Crystal & Method & Remark & Electron Schottky barrier [eV] \\
\hline
Pt(111) contact on ZnSiAs2(101) & ML-r2SCAN+rVV10 with HSE06 band edges & this method failed a lab check & 1.27 \\
P63/mmc Nb2AlC(10-10) on Fdd2 Sr3P4(010) & ML-r2SCAN+rVV10 with HSE06 band edges & this method failed a lab check & 0.54 \\
AuZn(110) contact on Mg2GeO4(111) & ML-r2SCAN+rVV10 with HSE06 band edges & this method failed a lab check & 1.41 \\
Ag3Sn(001) contact on AlN(10-10) & ML-r2SCAN+rVV10 with HSE06 band edges & this method failed a lab check & 3.03 \\
NiSi(001) contact on BeSe(110) & ML-r2SCAN+rVV10 with HSE06 band edges & this method failed a lab check & 1.68 \\
Cu3Au(100) contact on TiO2(112) [I4_1/amd] & ML-r2SCAN+rVV10 with HSE06 band edges & this method failed a lab check & 0.18 \\
ZrSi2(010) contact on BP(110) & ML-r2SCAN+rVV10 with HSE06 band edges & this method failed a lab check & 1.37 \\
LaH2(111) contact on ZnGeN2(100) & ML-r2SCAN+rVV10 with HSE06 band edges & this method failed a lab check & 1.09 \\
LuMg(100) contact on AlNbO4(001) & ML-r2SCAN+rVV10 with HSE06 band edges & this method failed a lab check & 0.34 \\
Nb5N6(0001) contact on Lu2Si2O7(110) & ML-r2SCAN+rVV10 with HSE06 band edges & this method failed a lab check & 1.65 \\
HfTe5(010) contact on Ag2O3(010) & ML-r2SCAN+rVV10 with HSE06 band edges & this method failed a lab check & 0.26 \\
Fm-3m Co2FeGa(100) on R-3c AlF3(11-20), fit 4 & ML-r2SCAN+rVV10 with HSE06 band edges & this method failed a lab check & 2.60 \\
Fm-3m Pd(111) on Pm-3m CsBr(110) & ML-r2SCAN+rVV10 with HSE06 band edges & this method failed a lab check & 2.69 \\
MoN(11-20) contact on hexagonal BN(0001) & ML-r2SCAN+rVV10 with HSE06 band edges & this method failed a lab check & 2.17 \\
Nb5B6(010) contact on CaTiO3(100) & ML-r2SCAN+rVV10 with HSE06 band edges & this method failed a lab check & 0.25 \\
P6/mmm VB2(10-11) on Amm2 BaTiO3(100) & ML-r2SCAN+rVV10 with HSE06 band edges & this method failed a lab check & 0.40 \\